Estimates for ideal, clean interfaces

Pm-3m MgAu(100) on P63/mcm Hf5Ge3(10-10) by ML-predicted r2SCAN+rVV10 => separation work 3.2 J/m2
cubic Pt (110)/cubic SrTl (110) junction by ML-predicted r2SCAN+rVV10 => separation work 3.5 J/m2
cubic PaIr3 (111)/orthorhombic ScAlN2 (100) [wurtzite (11-20)] junction by ML-predicted r2SCAN+rVV10 (remark: this method failed a lab check: work of separation) => separation work 2.8 J/m2
cubic Rb2PtCl6 (110)/cubic Na2Se (110) junction by ML-predicted r2SCAN+rVV10 => separation work 0.3 J/m2
monoclinic CuAl (001)/cubic CaS (100) junction by ML-predicted r2SCAN+rVV10 (remark: this method failed a lab check: work of separation) => separation work 0.9 J/m2
hexagonal ScB2 (0001)/tetragonal WO3 (001) junction by ML-predicted r2SCAN+rVV10 (remark: this method failed a lab check: work of separation) => separation work 3.3 J/m2
Pnma IrSi(011) on I4/mmm HfH2(101) by ML-predicted r2SCAN+rVV10 => separation work 3.1 J/m2
P-3m1 Li2CeN2(0001) on Fm-3m NaI(100) by ML-predicted r2SCAN+rVV10 => separation work 0.3 J/m2
hexagonal Sm (0001)/cubic PdCu3 (100) junction by ML-predicted r2SCAN+rVV10 => separation work 3.3 J/m2
cubic Au (100)/orthorhombic Ru2Si (010) junction by ML-predicted r2SCAN+rVV10 => separation work 3.1 J/m2
tetragonal YSi2 (103)/tetragonal CoPt (101) junction by ML-predicted r2SCAN+rVV10 => separation work 3.3 J/m2
tetragonal ZrSiS (001)/cubic KF (100) junction by ML-predicted r2SCAN+rVV10 (remark: this method failed a lab check: work of separation) => separation work 0.2 J/m2